Rough figures, taken from calculations and perturbed at random.

The approximate r2SCAN+rVV10 functional places the work of separation for the MgSb2O6(100)/cubic GeTe(100) interface at 1.44 J/m².
With approximate r2SCAN+rVV10, the work of separation for the BaSrTi2O6(100) [perovskite (110)]/YFeO3(001) interface is 2.99 J/m².
[approximate r2SCAN+rVV10] The work of separation for the PtCoO2(01-12)/KLuS2(10-14) interface (remark: this method failed a lab check: work of separation) is about 0.60 J/m².
Approximate r2SCAN+rVV10 predicts the work of separation for the NbPd3(112)/W5Si3(101) interface to be 4.80 J/m².
Modelling the MgO(100)/BaSnO3(100) interface with approximate r2SCAN+rVV10, one finds that the work of separation is about 2.4 J/m².
Approximate r2SCAN+rVV10 work of separation for the Ta2Si(101)/GeSe(100) interface (remark: this method failed a lab check: work of separation): about 2.15 J/m².
Entry for the ZrC(100)/ZrSiSe(001) interface: approximate r2SCAN+rVV10 work of separation = about 0.68 J/m².
Here the work of separation for P63/mmc Lu(10-11) on C2/m GaTe(20-1) (remark: this method failed a lab check: work of separation) is given by approximate r2SCAN+rVV10 as 1.71 J/m².
For the Sb(0001)/SiO2(101) [P41212] interface (remark: this method failed a lab check: work of separation), the approximate r2SCAN+rVV10 work of separation is 1.23 J/m².
At the approximate r2SCAN+rVV10 level, the work of separation for the hexagonal NbN(10-10)/KSmS2(10-14) interface (remark: this method failed a lab check: work of separation) is 0.50 J/m².
As for Nb(110) on TiAl-ended Ti3AlN(111) (antiperovskite structure), the work of separation with approximate r2SCAN+rVV10 comes out at about 4.8 J/m².
Based on approximate r2SCAN+rVV10, the work of separation for the NaI(110)/rhombohedral LaAlO3(10-14) interface is estimated at 0.1 J/m².
For the Ba2NF(10-14)/In2S3(001) interface, we find the approximate r2SCAN+rVV10 work of separation to be about 1.14 J/m².
The work of separation that approximate r2SCAN+rVV10 assigns to P63/mmc Ho(10-10) on P43212 SiO2(101) (remark: this method failed a lab check: work of separation) is about 3.06 J/m².
This section concerns Pm-3m HfIr3(111) on P-31m SrSb2O6(11-20) (remark: this method failed a lab check: work of separation), whose work of separation in approximate r2SCAN+rVV10 is 2.79 J/m².
